Output of a DFT surrogate for known or invented materials (not calculations):

With ML-r2SCAN meta-GGA, we obtain for the NiGa/CdSe(101̄0) interface an interface energy of 0.9 J/m².

With ML-r²SCAN+rVV10, we obtain for the neutral point defect Vac_Se in LuSr₃SbS₂Se (R3m, rhombohedral) (Se-rich regime) a defect formation energy of 5.2 eV.